ML estimates (not first-principles results).

Task: estimate the ML-r2SCAN+rVV10 with HSE06 band edges result for a La-for-Hg substitution (LaHg) in HgCd3Te4 (space group P-4m2, no. 115) (remark: further charges may be stable).
Answer: donor level (+/0) above E_v 1.09 eV

Task: estimate the ML-r2SCAN+rVV10 with HSE06 band edges result for an Au-for-Ge substitution (AuGe) in Zn2GeSiAs4 (space group I-4, no. 82) (remark: further charges may be stable).
Answer: donor level (+/0) above E_v 0.16 eV

Q: What does ML-r2SCAN with HSE06 band edges give for a Pb-for-Tl substitution (PbTl) in TlSr2Al2F11 (space group I4/mmm, no. 139) (remark: further charges may be stable)?
A: The donor level (+/0) above E_v is 5.27 eV.

Task: estimate the ML-r2SCAN with HSE06 band edges result for Cd on Sr's site in Sr9ZnCd2Sb6O27 (space group P-1) (remark: further charges may be stable).
Answer: donor level (+/0) above E_v 0.57 eV

Q: What does ML-r2SCAN with HSE06 band edges give for the Sr self-interstitial (Sr(i)) in Sr2Sn (space group Pnma, no. 62) (remark: further charges may be stable)?
A: The donor level (+/0) above E_v is 0.58 eV.

Q: What does ML-r2SCAN with HSE06 band edges give for a Mn-for-Ca substitution (MnCa) in calcium monosulfide (CaS) (space group Fm-3m, no. 225) (remark: further charges may be stable)?
A: The donor level (+/0) above E_v is 0.58 eV.

Task: estimate the ML-hybrid DFT (HSE06) result for Br on Se's site in Ta2Pt3Se8 (space group Pbam) (remark: further charges may be stable).
Answer: donor level (+/0) above E_v 0.98 eV

Q: What does ML-r2SCAN with HSE06 band edges give for the O self-interstitial (O(i)) in potassium triniobate (KNb3O8) (space group Cmcm, no. 63) (remark: further charges may be stable)?
A: The donor level (+/0) above E_v is 1.61 eV.

Q: What does ML-r2SCAN with HSE06 band edges give for a Zr-for-Dy substitution (ZrDy) in RbDyO2 (space group R-3m, no. 166) (remark: further charges may be stable; 4f levels left out)?
A: The donor level (+/0) above E_v is 4.69 eV.

Task: estimate the ML-hybrid DFT (HSE06) result for a Ho-for-Ca substitution (HoCa) in Ca3Al2Ge3O12 garnet (remark: further charges may be stable; 4f levels left out).
Answer: donor level (+/0) above E_v 5.42 eV

Q: What does ML-hybrid DFT (HSE06) give for a F-for-O substitution (FO) in Ca6CuHgO8 (space group Pnma, no. 62) (remark: further charges may be stable)?
A: The donor level (+/0) above E_v is 2.16 eV.

Q: What does ML-hybrid DFT (HSE06) give for a F-for-O substitution (FO) in sodium orthoplumbate (Na4PbO4) (space group P-1, no. 2) (remark: further charges may be stable)?
A: The donor level (+/0) above E_v is 2.38 eV.

Q: What does ML-r2SCAN+rVV10 with HSE06 band edges give for Cd on Se's site in Ni2Cd3Se5 (space group I-4m2) (remark: further charges may be stable)?
A: The donor level (+/0) above E_v is 1.04 eV.

Q: What does ML-r2SCAN with HSE06 band edges give for a N-for-O substitution (N(O)) in CuVO3 (space group R-3, no. 148) (remark: further charges may be stable)?
A: The donor level (+/0) above E_v is 0.34 eV.

Q: What does ML-DD-RSH-CAM give for Pb vacancy in PbHSe (space group P21/c) (remark: further charges may be stable)?
A: The donor level (+/0) above E_v is 0.15 eV.

Q: What does ML-r2SCAN+rVV10 with HSE06 band edges give for a La-for-Sr substitution (LaSr) in Ba3Sr3Sb2N2 (space group P6_3/mmc, no. 194) (remark: further charges may be stable)?
A: The donor level (+/0) above E_v is 1.34 eV.

Q: What does ML-DD-RSH-CAM give for antisite Al on the Si sublattice (AlSi) in Al2Si2O7 (space group C2/c, no. 15) (remark: further charges may be stable)?
A: The donor level (+/0) above E_v is 1.42 eV.

Q: What does ML-DD-RSH-CAM give for an Al-for-Be substitution (AlBe) in antifluorite diberyllium carbide (remark: further charges may be stable)?
A: The donor level (+/0) above E_v is 1.99 eV.

Q: What does ML-hybrid DFT (HSE06) give for a H interstitial defect (H(i)) in Mg4V2O9 (space group P2_1, no. 4) (remark: further charges may be stable)?
A: The donor level (+/0) above E_v is 2.53 eV.

Q: What does ML-hybrid DFT (HSE06) give for a Li interstitial defect (Li(i)) in tungsten(IV) sulfide (WS2) (space group R3m, no. 160) (remark: further charges may be stable)?
A: The donor level (+/0) above E_v is 1.50 eV.

Task: estimate the ML-r2SCAN with HSE06 band edges result for antisite P on the Al sublattice (PAl) in Ga3AlP4 (space group P-43m, no. 215) (remark: further charges may be stable).
Answer: donor level (+/0) above E_v 1.45 eV

Task: estimate the ML-hybrid DFT (HSE06) result for a Sb-for-Ge substitution (SbGe) in CdIn2GeAs4 (space group I-42m, no. 121) (remark: further charges may be stable).
Answer: donor level (+/0) above E_v 0.47 eV

Task: estimate the ML-r2SCAN with HSE06 band edges result for F on O's site in SrO2 (space group C2/c) (remark: further charges may be stable).
Answer: donor level (+/0) above E_v 1.16 eV

Task: estimate the ML-hybrid DFT (HSE06) result for a Te-for-Bi substitution (TeBi) in Ca3BiN (space group Pm-3m, no. 221) (remark: further charges may be stable).
Answer: donor level (+/0) above E_v 1.02 eV